These calculated values have been blurred a little, so none is exact

- HfO2 (space group Pca21), Ti on Hf's site next to interstitial O: approximate HSE06 binding energy of the neutral pair 0.26 eV